At the ML-HSE level, tetragonal RbSr₂YF₈ (I-4m2) shows an estimated minimum direct energy gap of 9.09 eV.

According to ML-r2SCAN+rVV10, orthorhombic HgCd₂Te₂S (Imm2) has an estimated minimum direct energy gap of 0.54 eV.

At the ML-r2SCAN+rVV10 level, triclinic Se₇H₈N₂S₈ (P-1) shows an estimated minimum direct energy gap of 1.84 eV.

According to ML-HSE, MgGa2GeN4 (P-42m) has an estimated minimum direct energy gap of 3.20 eV.

According to ML-HSEsol, triclinic MgCd₂GaTe₄ (P1) has an estimated minimum direct energy gap of 1.22 eV.

At the ML-HSE level, cubic Li₃TaSe₄ (I-43m) shows an estimated minimum direct energy gap of 2.08 eV.

At the ML-r2SCAN+rVV10 level, ErP3O9 (C2221) (remark: 4f levels left out) shows an estimated minimum direct energy gap of 6.46 eV.

According to ML-HSE, Rb2CuVO4 (C2/m) has an estimated minimum direct energy gap of 3.88 eV.